Estimates, from a fitted model

# ML-estimated band gap [eV]; ML-estimated heat of formation [eV/atom]; ML-estimated incompressibility [GPa]; ML-estimated linear thermal expansion coefficient [10⁻⁶/K]; ML-estimated θ_D [kelvins]
SrCu2SnO4 = 1.89, -1.70, 92, 9, 327
TlGaO2 = 3.16, -1.57, 67, 10, 242
NaY3PbS6 = 2.16, -1.91, 60, 14, 271
HoFe0.5S0.5O3 = 2.41, -2.70, 113, 9, 377
In0.98Al0.02N = 0.95, -0.11, 131, 4.1, 391
PdO1.9F0.1 = 0.98, -0.45, 154, 7.9, 416
Se7Ru2Lu2 = 0.52, -1.05, 80, 10, 227
Rb2Ti3Ag7Bi3S15 = 1.41, -0.71, 40.5, 15, 194